Throughout this document, values are a machine-learned model's estimates of what the named functional would produce, not calculations or measurements. Some random noise has been added.

Note on the N_i–Si_N center in c-BN: binding energy (positive if they attract) (between neutral defects) with ML-HSE06 is 3.9 eV.
If ML-r²SCAN+rVV10 is used for the interface between In(101) and Hf-terminated SrHfO3(101) (orthorhombic perovskite type) containing S at 0.86 monolayer coverage (remark: this method failed a lab check: a work of adhesion's change between two substrates), the resulting film-substrate work of separation (including relaxation, with the impurity remaining on the surface where it is more stable) is 0.9 J/m².
Within the ML-HSE06 approximation, the association energy (neutral defects, positive = bound) for interstitial Na next to interstitial Zn in CuAu-I ordered InGaAs2 (P-4m2, an ordered alloy) takes the value 1.20 eV.
The ML-HSE06 number for the complex binding energy for neutral defects (energy released on pairing) of the Se-Zr pair (Se_Si–Zr_i) in zincblende Si0.5Ge0.5 (alloy with ordered site occupancy) is 1.78 eV.
The short answer is that the ML-HSE06 binding energy (positive if they attract) (between neutral defects) for a scandium interstitial adjacent to a boron interstitial (Sc_{i}–B_{i}) in diamond cubic Si is 2.0 eV.
[ML-HSE06] The binding energy (positive if bound) for neutral pair from neutral constituents for the cobalt–lanthanum complex (Co_Sn–La_Sn) in tetragonal SnO is 0.0 eV.
For Cu on In's site next to Hf on Ga's site in CuAu-I ordered InGaAs2 (P-4m2, an ordered alloy), the ML-HSE06 pairing energy (neutral defects, > 0 is attractive) is about 1.0 eV.
For a C-on-N substitution adjacent to a Li-on-Ga substitution in gallium nitride, the Eb for neutral defects (> 0 is attractive) at the ML-HSE06 level of theory is 0.71 eV.
ML-HSE06 | Cd on In's site next to interstitial Na in zinc-blende InP (F-43m) | binding energy (positive if they attract) (between neutral defects) | 1.4 eV
For the Cu–Cu complex (Cu_Si–Cu_Si) in zincblende SiGe (an ordered alloy), the ML-HSE06 binding energy (positive if they attract) (between neutral defects) is about 0.3 eV.
With the ML-HSE06 functional, the neutral-interstitial binding energy for an interstitial F atom trapped by the Ge2V cluster in diamond cubic Si (Fd-3m) works out to 2.6 eV.
In the case of the Cu3Au(111)/VB(101) (CrB type) interface with an amount of C equivalent to 1/2 ML (remark: not checked against measurements), the relaxed work of separation from ML-r2SCAN is 1.6 J/m².
With ML-HSE06, the binding energy (positive if they attract) (between neutral defects) for Ag on Ce's site next to N on O's site in fluorite CeO2 is 0.3 eV.
System: an added Ta atom on top of the layer paired with a single H atom replacing S at nearest-neighbour distance in single-layer MoS2; functional: ML-HSE06; neutral complex binding energy: 0.8 eV.
